crystalline V3IrN4 electrode on a-Al2O3, interfacial oxygen 2 nm⁻²
functional: ML-r2SCAN
remark: a learned potential made the glass
W_sep (unrelaxed): 2.35 J m-2

amorphous SiO2/HfO2 with an oxide layer of 75% Ge and 25% Pm
functional: ML-r2SCAN
remark: a learned potential made the glass; this method failed a lab check; the HfO2 is largely crystalline
threshold voltage shift ΔV_th: -0.183 V

potassium titanium nitride (KTi4N5) in R-3m, no. 166
functional: ML-r2SCAN
estimated electronic band gap: 0.00 eV

HfW2Co in Immm, (112) surface
functional: ML-PBEsol
surface energy: 2.73 J m-2